| Compound | Space group | Case | Method | Remark | Result |
|---|---|---|---|---|---|
| trigonal Pd2 Pt1 S3 Sb3 | P312 | (11-20) slab | ML-DFT (r2SCAN) | - | surface energy per unit area 0.58 J m-2 |
| monoclinic B8 Fe1 Ir1 | P2/m | - | ML-DFT (r2SCAN) | - | compression modulus 270 GPa |
| α-W(100) contact to YVO4(100) | - | - | ML-r2SCAN+rVV10 with HSE06 band edges | this method failed a lab check | electron barrier height 0.41 eV |
| monoclinic S4 Ta1 Tl1 | C2/c | - | ML-r2SCAN+rVV10 | - | estimated energy gap 1.17 eV |
| rhombohedral Ce1 Cs1 Hf2 Mg1 N5 | R3m | - | ML-r2SCAN+rVV10 | - | compression modulus 138 GPa |
| monoclinic Cu1 Hf4 Mn1 P2 | Pm | - | ML-DFT (r2SCAN) | - | formation enthalpy -0.82 eV per atom |
| monoclinic Mg1 O6 Pb1 Ta1 Y1 | Pc | - | ML-DFT (r2SCAN) | - | high-frequency relative permittivity 4.84 |
| Sr(001) on Mo-ended Mo3Si(001) (A15 structure) | - | - | ML-r2SCAN+rVV10 | this method failed a lab check | interfacial cleavage energy 1.86 J m-2 |
| orthorhombic In1 O6 Rb1 Te2 | Cmm2 | - | ML-DFT (r2SCAN) | - | formation enthalpy -1.45 eV per atom |
| orthorhombic Al1 Bi2 Sc6 | Pmm2 | - | ML-DFT (r2SCAN) | - | plasma energy 1.80 eV |
| Sn2TiO6 | P21/c | (12-1) surface | ML-DFT (r2SCAN) | - | surface energy per unit area 1.29 J m-2 |
| tetragonal Cu2 Ge1 Mg1 Te4 | I-42m | diffusion of interstitial copper, ion charge: 1, path: the easiest | ML-r2SCAN on a learned potential's paths | - | migration barrier E_m 0.23 eV |